ML estimates for possibly hypothetical materials.

Fe1 Mn1 N1 O1 (P1) was studied in ML-r²SCAN+U and HSE06, where its static dielectric constant ε_0 equals 14.2.